Estimated by a model fitted to DFT

At the ML-HSE06 level, substitutional Fe on the Al site directly beside the Zn_Al substitutional defect in wurtzite AlN shows a neutral binding energy of 0.34 eV.
At the surrogate HSE06 level, a complex of the Ga-on-Al substitution and a single Ti atom replacing Al at nearest-neighbour separation in theta-Al2O3 shows a binding energy (positive if they attract) (Ga_Al(0) + Ti_Al(+1) → Ga_Al–Ti_Al(+1)) of 0 eV.
At the ML-predicted HSE06 level, Cl on As's site next to interstitial N in ZB GaAs shows a binding energy (positive if they attract) (Cl_As(0) + N_i(-1) → Cl_As–N_i(-1)) of 1 eV.
According to estimated HSE06, Be on Ga's site next to interstitial O in β-Ga2O3 has an equilibrium binding energy at the host's own trapped hole's level of 1.12 eV.
At the ML-estimated HSE06 level, aluminum in place of one silicon atom next to interstitial carbon in alpha-quartz SiO2 [P3221] shows an energy gain upon Al_Si(-1) + C_i(-2) → Al_Si–C_i(-3) of -1.15 eV.
At the ML-estimated HSE06 level, the K_Hf-Be_i pair in HfO2 [Pca21] shows a complex binding energy, K_Hf(-3) + Be_i(+2) → K_Hf–Be_i(-1) of 1.71 eV.
According to ML-estimated HSE06, a single Co interstitial paired with one Co atom in an interstitial position at nearest-neighbour distance in wurtzite GaN has a neutral-state association energy of 0.12 eV.
At the surrogate HSE06 level, an extra, interstitial F atom beside an extra, interstitial Co atom in cassiterite (SnO2) shows a binding energy with pair and constituents neutral of 2.57 eV.
According to ML-estimated HSE06, silver at a silicon site next to boron at a carbon site in 4H-SiC [P63mc] has a binding energy of the neutral pair of 1.77 eV.
At the ML-HSE06 level, Se on the N sublattice and a single O vacancy side by side in sinoite (Si2N2O) shows a complex binding energy, Se_N(-1) + v_O(-1) → Se_N–v_O(-2) of 0.68 eV.
According to surrogate HSE06, one Ge atom in place of a host Zn atom as a nearest neighbour of Ga occupying one Zn site in wurtzite ZnO [P63mc] has a binding energy of the pair in charge state +2 of -0.53 eV.